Estimates for ideal, clean interfaces

Q: What does estimated r²SCAN+rVV10 give for I4/mmm Mn2Au(110) grown on Pnma PbBr2(001) (remark: this method failed a lab check: work of separation)?
A: The work of separation (WoS) is 0.72 J m-2.

Q: What does estimated r²SCAN+rVV10 give for I-43d Sc4C3(100) grown on I4/mmm Ba4As2O(001)?
A: The work of separation (WoS) is 1.37 J m-2.